Estimated by a model fitted to DFT

ML-r2SCAN+rVV10 run on cubic Co2MnSi(211) on a hexagonal Cr2AlC(0001) substrate finished: interfacial work of separation = 4.96 J/m²
ML-r2SCAN+rVV10 run on fcc Pd(110) on a hexagonal GaN(11-20) substrate (remark: this method failed a lab check: work of separation) finished: interfacial work of separation = 2.35 J/m²
ML-r2SCAN+rVV10 run on β-Ta2N(0001) on a cubic MgAu(111) substrate finished: interfacial work of separation = 3.21 J/m²
ML-r2SCAN+rVV10 run on interface between Nb(110) and C-terminated Ti3AlC(001) (antiperovskite structure) (remark: this method has passed no lab check, and failed one on pairs that react) finished: interfacial work of separation = 3.89 J/m²